Surrogate-model predictions

Fm-3m Au(110) on Pnma LaInO3(001) / surrogate r2SCAN+rVV10 (remark: this method failed a lab check: work of separation) / work per unit area to separate the interface into two free surfaces: 1.31 J/m2
CuAu-type NbIr(110) covered by tetragonal TiAl$_3$(001) / surrogate r2SCAN+rVV10 / work per unit area to separate the interface into two free surfaces: 4.3 J/m2
spinel ZnRh$_2$O$_4$(100) covered by rock-salt NbN(100) / surrogate r2SCAN+rVV10 (remark: this method failed a lab check: work of separation) / work per unit area to separate the interface into two free surfaces: 3.13 J/m2
hexagonal WC(10$\bar{1}$1) covered by tetragonal Mn$_2$Au(103) / surrogate r2SCAN+rVV10 / work per unit area to separate the interface into two free surfaces: 3.65 J/m2
hexagonal PtSn(10$\bar{1}$1) covered by orthorhombic Y$_4$C$_5$(010) / surrogate r2SCAN+rVV10 / work per unit area to separate the interface into two free surfaces: 2.97 J/m2
rhombohedral NaInSe$_2$(11$\bar{2}$0) covered by tetragonal CuInSe$_2$(110) / surrogate r2SCAN+rVV10 / work per unit area to separate the interface into two free surfaces: 0.82 J/m2
B2 NdZn(100) covered by face-centered cubic Au(110) / surrogate r2SCAN+rVV10 / work per unit area to separate the interface into two free surfaces: 3.17 J/m2
Cmcm Pd3S(111) on Fm-3m Pt(100) / surrogate r2SCAN+rVV10 / work per unit area to separate the interface into two free surfaces: 3.53 J/m2
Pt(111) bonded to B-terminated VB$_2$(0001) / surrogate r2SCAN+rVV10 (remark: this method has passed no lab check, and failed one on pairs that react) / reversible work per unit area to separate the interface into two free surfaces: 3.75 J/m2
rhombohedral LaAlO$_3$(01$\bar{1}$2) covered by hexagonal ScB$_2$(0001) / surrogate r2SCAN+rVV10 (remark: this method failed a lab check: work of separation) / work per unit area to separate the interface into two free surfaces: 2.01 J/m2
orthorhombic Y$_3$TaO$_7$(100) covered by α-CaF$_2$(110) / surrogate r2SCAN+rVV10 / work per unit area to separate the interface into two free surfaces: 1.28 J/m2
rhombohedral CaCN$_2$(01$\bar{1}$2) covered by rhombohedral GeTe(11$\bar{2}$0) / surrogate r2SCAN+rVV10 / work per unit area to separate the interface into two free surfaces: 0.38 J/m2